{"compound": "SiGe2", "space_group": "Amm2", "method": "ML-r²SCAN shifted to the HSE06 gap", "refractive-index anisotropy at 589 nm": 0.172}
{"compound": "Ca4Sc2Zn2S2O7", "space_group": "Pbca", "method": "ML-r²SCAN shifted to the HSE06 gap", "refractive-index anisotropy at 589 nm": 0.029}
{"compound": "Cs2K3H2AuI8", "space_group": "R-3", "method": "ML-r²SCAN+rVV10 shifted to the HSE06 gap", "refractive-index anisotropy at 589 nm": 0.200}
{"compound": "SiBi2Te6O23", "space_group": "Cmc21", "method": "ML-r²SCAN shifted to the HSE06 gap", "refractive-index anisotropy at 589 nm": 0.042}
{"compound": "K4Rb2Co3Mo3As6O30", "space_group": "P-1", "method": "ML-r²SCAN+U shifted to the HSE06 gap", "refractive-index anisotropy at 589 nm": 0.055}
{"compound": "AgCuMgSiS4", "space_group": "P1", "method": "ML-r²SCAN shifted to the HSE06 gap", "refractive-index anisotropy at 589 nm": 0.073}
{"compound": "MgAl2Si2O8", "space_group": "P-3", "method": "ML-r²SCAN shifted to the HSE06 gap", "refractive-index anisotropy at 589 nm": 0.0087}
{"compound": "Sr2CaS3", "space_group": "Immm", "method": "ML-r²SCAN+rVV10 shifted to the HSE06 gap", "refractive-index anisotropy at 589 nm": 0.0017}